# A fitted model's guesses for real and hypothetical materials (not simulated directly)

Q: What does ML-r2SCAN+rVV10 give for the W₂C(101)–Ir(111) interface (remark: this method failed a lab check)?
A: The W_sep is 4.6 J m-2.

Task: estimate the ML-r2SCAN+rVV10 result for TiN(001) on TiSi2(111) (C54 structure) (remark: this method failed a lab check).
Answer: W_sep 1.4 J m-2